Estimated by a model fitted to DFT

[ML-r2SCAN+rVV10] NiGe(011) (Pnma) with a TiAl3(112) (I4/mmm) overlayer: work of separation = 2.22 J/m²